Properties predicted by machine learning for possibly hypothetical materials.

Within ML-r2SCAN meta-GGA, RbHf2Zr4As3Te6 (C2/m) is found to have a modulus of elasticity in shear of 20.4 GPa. the Pt(100)–1L-GaS interface was studied in ML-r²SCAN+rVV10 with HSE06 band edges (remark: this method failed a lab check), where its Schottky barrier height for electrons equals 1.11 eV. Within ML-r²SCAN+rVV10, HgZnBe2S4 (Pc) is found to have an estimated band-gap energy of 2.65 eV. Within ML-r²SCAN+rVV10, a-SiO2–WO3–La2O3 (70.3 mol% SiO2, 21.6 mol% WO3, 8.1 mol% La2O3) (remark: a learned potential made the glass) is found to have an E of 51.7 GPa. B4As3S4 (P-3) was studied in ML-r²SCAN+rVV10, where its estimated band-gap energy equals 1.27 eV. Rb2Cr2O7 (rubidium bichromate) (C2/c) was studied in ML-r2SCAN meta-GGA, where its ion-clamped dielectric constant equals 2.75. V_{Si} in Be2SnSiAs4 (I-4) was studied in ML-HSE06 hybrid DFT (remark: further charges may be stable), where its ε(1+/0) − E_v equals 0.10 eV. A pair of S_Hf and Hf_S antisite defects in SrPb2Hf2S7 (Cmc21) (charge: 0) was studied in ML-r2SCAN meta-GGA, where its site-exchange energy for two neighboring atoms equals 4.97 eV. The (1-10) surface plane of MnAsO4·H2O (P-1) (from the bulk band edges) was studied in ML-HSE06 hybrid DFT, where its ionization potential equals 8.62 eV. Within ML-r²SCAN+rVV10 with HSE06 band edges, TiN(001) on Si3N4(10−10) (α-silicon nitride structure) is found to have a Schottky barrier height for electrons of 3.55 eV. BaLa2Se4 (C2/m) (temperature: 300) was studied in ML-r2SCAN meta-GGA, where its isotropic average of the lattice thermal conductivity tensor at 300 K without isotopic disorder (phonon Boltzmann equation, r2SCAN meta-GGA) equals 1.69 W/(m K). Within ML-r2SCAN meta-GGA, La2Zn3Ga2Cu2 (P63) is found to have a plasma frequency of 3.18 eV. amorphous Co81Si19 alloy (at.%) was studied in ML-r2SCAN meta-GGA (remark: a learned potential made the glass), where its mass density ρ_m equals 8.05 g/cm³. Within ML-r²SCAN+rVV10, K2NpBr4Cl2 (C2/m) is found to have an effective mass (holes) of 7.4 m₀. Within ML-r²SCAN+rVV10, a-In14As20Te35Se31 (at.%) (remark: a learned potential made the glass) is found to have an E of 21.2 GPa. Within ML-r2SCAN meta-GGA, Nb3Ni in contact with a-Al2O3 (remark: a learned potential made the glass; this method failed a lab check) is found to have an effective work function of 3.93 eV.